Surrogate-model predictions

When interstitial Be next to interstitial Co in 4H-SiC (space group P63mc) is calculated with ML-HSE06, the pairing energy for Be(i)× + Co(i)× ⇌ (Be(i)-Co(i))× (positive = bound) is 0.89 eV.
We ran ML-estimated HSE06 on Mg on Hf's site next to Re on Hf's site in monoclinic HfO2 (space group P21/c) (remark: shallow levels aren't counted) and found that its trap level E_t − E_v (+3/+1) is 0.62 eV.
We ran ML-HSE06 on a carbon–calcium defect pair (C(O)–Ca(Si)) in alpha-quartz O2Si (remark: shallow levels aren't counted) and found that its trap level E_t − E_v (-2/-3) is 6.54 eV.
When a germanium–palladium defect pair (Ge(Si)–Pd(Si)) in Si is calculated with estimated HSE06, the pairing energy for neutral pair from neutral constituents (positive = bound) is 0.1 eV.